Estimates, from a fitted model

For each compound: ML-estimated Debye temperature Θ_D [K]; ML-estimated Young's modulus [gigapascals]; ML-estimated highest phonon frequency [cm⁻¹]; ML-estimated bulk modulus B [GPa]
LuMg2Pd5: 280, 135, 260, 124
NbCoSb: 342, 181, 250, 156
Eu0.5Tb0.5: 129, 28.7, 100, 16.5
CePdSb2: 225, 95, 180, 77
K5O6Pb2: 245, 47.7, 520, 42.1
Re3Ge6.76Ga0.24: 429, 263, 280, 174
orthorhombic In4Pd2Pr [Pnma]: 239, 104, 200, 89
K0.2Ag4.8Pb2O6: 186, 48.0, 540, 92
BaNi2Ga9: 290, 101, 270, 77
monoclinic Ag3Hg2S6Sb [C2/m]: 161, 35.9, 360, 38.7
Cd2N2Sr: 351, 140, 400, 98
GeNb: 417, 234, 310, 171
Rb2Cr3As3: 196, 44.1, 320, 33.5
AuPPr: 261, 116, 260, 96
Ce2Cu3Si5 [Ibam]: 393, 164, 400, 108
C2Fe3Ni: 485, 221, 700, 196
CuIr2Te3.98S0.02: 163, 68, 220, 83
AgK3Nb2Se12: 165, 24.8, 320, 20.6
tetragonal BaP2Se2 [I4/mmm]: 208, 42.0, 440, 28.9
AlB0.96Si0.04Mo: 665, 361, 670, 231
Sn5Sr: 179, 43.6, 140, 42.8
cubic Nb0.8Co0.7Rh0.3Sb [F-43m]: 335, 173, 290, 142
Be2TcO0.8Se3.2: 284, 80, 800, 53
Co2GeHf: 360, 215, 230, 185
Ti3Rh: 254, 56, 300, 146
cubic GaPtRh2 [F-43m]: 303, 211, 220, 242
AuIn4Tb: 197, 78, 170, 67
Fe0.92Ru0.08: 441, 211, 310, 163
Al6La10Ni5Ru: 220, 62, 270, 57
Ta0.25Nb0.75Mn2: 402, 237, 330, 174
In5S6: 223, 50, 310, 46.7
AgO6Si2Tb: 407, 113, 1100, 103